These notes report only estimates from a machine-learned model of what the named methods would give, not calculations or measurements. Some random noise has been added.

Question: For a Ni$_\text{Ge}$-F$_\text{i}$ pair in zincblende SiGe (chemically ordered alloy), what is the binding energy E$_{b}$ (positive if bound) for neutral defects in ML-predicted HSE06? Answer: 0.6 eV.
Using ML-predicted r2SCAN, we find that the dopant segregation energy (best interface site relative to the semiconductor interior, negative if the interface is preferred) for an extra Al atom between lattice sites at the junction of osmium and silicon(111) (remark: an idealized interface) is -2.4 eV.
Result for the complex formed by a Ba substitutional on Ga and an interstitial vanadium atom in CuAu-type InGaAs₂ (ordered mixed crystal), ML-predicted HSE06 level, binding energy of the complex for neutral defects (> 0 is attractive): 1.8 eV.
Based on ML-predicted r2SCAN, the bulk-to-interface segregation energy for one Zn atom in place of a host Ge atom at the interface of rhenium on germanium(110) (remark: an idealized interface) is estimated at -0.85 eV.
